{"compound": "Ni5Ir2", "space_group": "C2/m", "system": "iridium–nickel anti-site defect pair, charge: 0", "method": "ML-DFT (r2SCAN)", "formation energy of a close antisite pair [eV]": -0.1}
{"compound": "Sc5S7", "space_group": "C2/m", "system": "scandium–sulfur anti-site defect pair, charge: 0", "method": "ML-DFT (r2SCAN)", "formation energy of a close antisite pair [eV]": 7.0}
{"compound": "Ba2Au4In3Ga", "space_group": "P-4m2", "system": "Ba and Au on each other's sites, charge: 0", "method": "ML-DFT (r2SCAN)", "formation energy of a close antisite pair [eV]": 2.6}
{"compound": "AgCu2BiSe4", "space_group": "Pmn2_1", "system": "silver–copper anti-site defect pair, charge: 0", "method": "ML-DFT (r2SCAN)", "formation energy of a close antisite pair [eV]": 0.0}
{"compound": "Mn2Si", "space_group": "P63/mmc", "system": "Mn and Si on each other's sites, charge: 0", "method": "ML-DFT (r2SCAN)", "formation energy of a close antisite pair [eV]": 1.6}
{"compound": "Pb6BiAl(AcO3)6", "space_group": "R-3", "system": "Bi and Pb on each other's sites, charge: 0", "method": "ML-DFT (r2SCAN)", "formation energy of a close antisite pair [eV]": 0.0}
{"compound": "CsPO3", "space_group": "Pnma", "system": "phosphorus–cesium anti-site defect pair, charge: 0", "method": "ML-DFT (r2SCAN)", "formation energy of a close antisite pair [eV]": 6.0}
{"compound": "Ru3Ge", "space_group": "P2_1", "system": "germanium–ruthenium anti-site defect pair, charge: 0", "method": "ML-DFT (r2SCAN)", "formation energy of a close antisite pair [eV]": 1.4}
{"compound": "Sc2PtAu", "space_group": "Pmc2_1", "system": "platinum–gold anti-site defect pair, charge: 0", "method": "ML-DFT (r2SCAN)", "formation energy of a close antisite pair [eV]": 0.3}
{"compound": "GdLaO3", "space_group": "R3c", "system": "La and Gd on each other's sites, charge: 0", "method": "ML-DFT (r2SCAN)", "formation energy of a close antisite pair [eV]": 0.3}
{"compound": "Sc3GeC", "space_group": "Cmcm", "system": "Ge and Sc on each other's sites, charge: 0", "method": "ML-DFT (r2SCAN)", "formation energy of a close antisite pair [eV]": 5.3}
{"compound": "YSbO4", "space_group": "I4_1/a", "system": "yttrium–antimony anti-site defect pair, charge: 0", "method": "ML-DFT (r2SCAN)", "formation energy of a close antisite pair [eV]": 2.5}
{"compound": "Er3Fe2Si3", "space_group": "Cmcm", "system": "Fe and Er on each other's sites, charge: 0", "method": "ML-DFT (r2SCAN)", "formation energy of a close antisite pair [eV]": 3.4}
{"compound": "La2Ir7", "space_group": "P6_3/mmc", "system": "iridium–lanthanum anti-site defect pair, charge: 0", "method": "ML-DFT (r2SCAN)", "formation energy of a close antisite pair [eV]": 4.3}
{"compound": "Zr2FeRu", "space_group": "P4/mmm", "system": "ruthenium–iron anti-site defect pair, charge: 0", "method": "ML-DFT (r2SCAN)", "formation energy of a close antisite pair [eV]": 0.0}
{"compound": "NiSe", "space_group": "Amm2", "system": "nickel–selenium anti-site defect pair, charge: 0", "method": "ML-DFT (r2SCAN)", "formation energy of a close antisite pair [eV]": 3.8}
{"compound": "Mn5Pt2S12", "space_group": "I4_1/amd", "system": "manganese–sulfur anti-site defect pair, charge: 0", "method": "ML-DFT (r2SCAN)", "formation energy of a close antisite pair [eV]": 2.9}
{"compound": "ErCoGa", "space_group": "Pnma", "system": "cobalt–erbium anti-site defect pair, charge: 0", "method": "ML-DFT (r2SCAN)", "formation energy of a close antisite pair [eV]": 2.7}
{"compound": "Fe3Co3As", "space_group": "R-3m", "system": "Fe and Co on each other's sites, charge: 0", "method": "ML-DFT (r2SCAN)", "formation energy of a close antisite pair [eV]": 0.1}
{"compound": "HgNb3Te6", "space_group": "P6_322", "system": "mercury–niobium anti-site defect pair, charge: 0", "method": "ML-DFT (r2SCAN)", "formation energy of a close antisite pair [eV]": 2.5}
{"compound": "Ca3MoO5", "space_group": "Cc", "system": "Mo and O on each other's sites, charge: 0", "method": "ML-DFT (r2SCAN)", "formation energy of a close antisite pair [eV]": 9.3}
{"compound": "Zn10Cd3Te12S", "space_group": "R3m", "system": "Cd and Zn on each other's sites, charge: 0", "method": "ML-DFT (r2SCAN)", "formation energy of a close antisite pair [eV]": -0.2}
{"compound": "PdCr2Se4", "space_group": "Fd-3m", "system": "chromium–palladium anti-site defect pair, charge: 0", "method": "ML-r2SCAN+rVV10", "formation energy of a close antisite pair [eV]": 0.4}
{"compound": "L12 TiRh3", "system": "rhodium–titanium anti-site defect pair, charge: 0", "method": "ML-DFT (r2SCAN)", "formation energy of a close antisite pair [eV]": 1.9}